| Compound | Space group | Case | Theory | Remark | Formation energy ΔEf with the Fermi level at the center of the bandgap [eV] |
|---|---|---|---|---|---|
| MnSi2 (manganese disilicide) | Pmna | P_Si, in the growth limit that most favours this defect | ML-r²SCAN with HSE06 band edges | further charges may be stable | 0.56 |
| Ba2GaGeN | P21/m | Si_Ga, in the growth limit that most favours this defect | ML-r²SCAN+rVV10 with HSE06 band edges | further charges may be stable | 1.09 |